Estimates, from a fitted model

# ML-estimated atomic volume [Å³]
K2MnSb4O12, 14.45
SbBaICl4O, 29.7
FeZr2O5Cl, 14.17
Sr0.02Zn0.98S, 20.0
GdY6Cu17Sn10, 18.30
SmBiTe2O, 26.8
Eu3TaO7, 13.75
RbNb2Bi0.6S0.4 [P6_3/mmc], 25.4